# Learned estimates of DFT results

At the ML-r²SCAN with hybrid band edges level, amorphous Hf0.8Al0.2O1.9 on Si (remark: a learned potential made the glass; this method failed a lab check) shows a CBO (Hf0.8Al0.2O1.9 relative to Si) of 1.56 eV. At the ML-r²SCAN+rVV10 level, ordered Rb0.5Na0.5InF4 [P1, no. 1] shows an effective mass (holes) of 14.4 m₀. According to ML-DFT (r2SCAN), Pt alloyed with F (T = 700 K) has a GB segregation free energy of -0.61 eV. According to ML-r²SCAN+rVV10, C2H12FN6O3As [Cm] has a me* of 1.00 m₀. At the ML-DFT (r2SCAN) level, the (201) face of Ca6 Cu2 In7 [C2/m, no. 12] shows a work function of 3.12 eV. At the ML-r²SCAN+rVV10 level, Ca12 Co5 Pd1 [C2/m, no. 12] shows an estimated energy gap of 0.00 eV. According to ML-DFT (r2SCAN), Ir1 La4 Mn1 Sn1 Ti4 [R3m, no. 160] has an estimated energy gap of 0.00 eV. At the ML-r²SCAN+rVV10 level, the (10-1) surface of YAs3S6 [P21/m] (from the bulk band edges) shows a VBM depth below vacuum of 5.32 eV. At the ML-r²SCAN+rVV10, quasi-harmonic to first order level, Fe3Te3As14 [Cmcm] shows a mean linear thermal expansion coefficient at 300 K from r2SCAN of 9.9 10⁻⁶/K. According to ML-DFT (r2SCAN), Se-As-Ge glass (40 at.% As and 18 at.% Ge, balance Se) (remark: a learned potential made the glass) has an εs of 11.6. According to ML-r²SCAN+U+rVV10, the (201) face of Cu1 O2 Zn1 [Cmme, no. 67] has a VBM depth below vacuum of 5.38 eV. At the ML-DFT (r2SCAN) level, Ba1 Mo2 O11 S2 [Cmc2_1, no. 36] (for T = 300 K) shows an isotope-pure lattice thermal conductivity (LTC) of 1.04 W m⁻¹ K⁻¹. According to ML-hybrid DFT (HSE06), the (310) face of Cd1 O7 Y4 [C2/c, no. 15] (from the bulk band edges) has a VBM depth below vacuum of 6.50 eV. At the ML-DFT (r2SCAN) level, Os3Ta on amorphous SiO2 (remark: a learned potential made the glass; this method failed a lab check) shows an effective metal work function of 4.35 eV. According to ML-HSE06 with spin–orbit coupling, Hg0.1875Mg0.8125Se0.5625Te0.4375/InAs1−xSbx (x = 0.1875) grown on GaSb(110) (remark: this method failed a lab check) has an electron barrier from Hg0.1875Mg0.8125Se0.5625Te0.4375 into InAs0.8125Sb0.1875 of -0.94 eV. According to ML-DFT (r2SCAN), K3PaSn2F13 [Cc] has an estimated energy gap of 1.73 eV.